Estimated by a model fitted to DFT

Q: What does estimated HSE06 hybrid DFT give for La_Hf–Li_Hf in m-HfO₂ (remark: shallow levels aren't counted)?
A: The (1−/0) charge transition level above the VBM is 1.09 eV.

Task: estimate the ML-HSE06 hybrid DFT result for Ba_Al–Sn_Al in α-Al₂O₃ (remark: shallow levels aren't counted).
Answer: (1+/2+) charge transition level above the VBM 0.84 eV

Task: estimate the estimated HSE06 hybrid DFT result for Cu on Zr's site next to N on O's site in monoclinic ZrO2 (P21/c) (remark: shallow levels aren't counted).
Answer: (2−/0) charge transition level above the VBM 2.63 eV

Q: What does ML-HSE06 hybrid DFT give for Ge_Hf–Zn_Hf in HfZrO₄ (Pc, monoclinic) (alloy in an ordered configuration) (remark: shallow levels aren't counted)?
A: The (1−/0) charge transition level above the VBM is 1.24 eV.

Task: estimate the ML-predicted HSE06 hybrid DFT result for Liᵢ–Naᵢ in diamond-cubic Ge (remark: shallow levels aren't counted).
Answer: (0/2+) charge transition level above the VBM 0.62 eV

Q: What does ML-predicted HSE06 hybrid DFT give for Na on Y's site next to interstitial N in cubic Y2O3 (Ia-3) (remark: shallow levels aren't counted)?
A: The (1+/3+) charge transition level above the VBM is 0.37 eV.

Task: estimate the ML-predicted HSE06 hybrid DFT result for I on O's site next to a vacancy of O in hexagonal La2O3 (P-3m1) (remark: shallow levels aren't counted).
Answer: (3−/1−) charge transition level above the VBM 5.03 eV

Q: What does surrogate HSE06 hybrid DFT give for V_As–Naᵢ in cubic BAs (F4̄3m, cubic) (remark: shallow levels aren't counted)?
A: The (0/1+) charge transition level above the VBM is 0.58 eV.

Q: What does ML-HSE06 hybrid DFT give for Ag_Ga–Zn_Ga in wurtzite GaN (remark: shallow levels aren't counted)?
A: The (3−/2−) charge transition level above the VBM is 2.3 eV.

Q: What does surrogate HSE06 hybrid DFT give for C on N's site next to Ca on Si's site in beta-Si3N4 (P63/m) (remark: shallow levels aren't counted)?
A: The (0/1+) charge transition level above the VBM is 1.42 eV.